# Properties predicted by machine learning for materials that may not exist (not calculations)

We ran ML-r2SCAN meta-GGA on the (10-11) surface plane of CaMg<sub>2</sub>As<sub>2</sub> (#164) and found that its ionization potential is 3.99 eV.
We ran ML-r2SCAN meta-GGA on a-(SiO<sub>2</sub>)<sub>0.726</sub>(Al<sub>2</sub>O<sub>3</sub>)<sub>0.217</sub>(Ta<sub>2</sub>O<sub>5</sub>)<sub>0.057</sub> (remark: a learned potential made the glass) and found that its energy of formation per atom is -2.96 eV per atom.